Surrogate-model predictions (not first-principles results)

Ba2ZnP2 [Cmc21] by ML-r²SCAN+rVV10 => energy of formation -1.08 eV/atom
Mg<sub>2</sub>Ga<sub>3</sub>Fe<sub>6</sub>Pb [P2<sub>1</sub>/c] by ML-r2SCAN => energy of formation 0.01 eV/atom
Ni3Pd24Rh15Au10 [P1] by ML-r2SCAN => energy of formation 0.03 eV/atom
gallium oxybromide [Pca2<sub>1</sub>] by ML-r²SCAN+rVV10 => energy of formation -1.53 eV/atom
Rb<sub>2</sub>AcMn<sub>4</sub>SnSb<sub>4</sub> [Pm] by ML-r2SCAN => energy of formation -0.56 eV/atom
Hg<sub>2</sub>PtSnSe<sub>4</sub> [I-4] by ML-r²SCAN+rVV10 => energy of formation -0.22 eV/atom
TiWSe<sub>4</sub> [Cm] by ML-r²SCAN+rVV10 => energy of formation -0.90 eV/atom
HfTi<sub>5</sub>C<sub>5</sub> [C2/m] by ML-r2SCAN => energy of formation -0.93 eV/atom
Cu6Ag9Bi6Rh [Pmc21] by ML-r2SCAN => energy of formation 0.09 eV/atom
Sr<sub>3</sub>MnSc<sub>4</sub> [Pbca] by ML-r2SCAN => energy of formation 0.14 eV/atom
PtTe<sub>5</sub> [Cmcm] by ML-r²SCAN+rVV10 => energy of formation -0.12 eV/atom
Sr<sub>2</sub>MgNiH<sub>8</sub> [P3m1] by ML-r2SCAN => energy of formation -0.45 eV/atom